Estimated by a model fitted to DFT

Substitutional Cd on the Hf site with a single Ta atom replacing Hf as its nearest neighbour in polar orthorhombic HfO2 was studied in surrogate HSE06 (remark: shallow levels aren't counted), where its -2/-3 level, VBM-referenced equals 5.5 eV.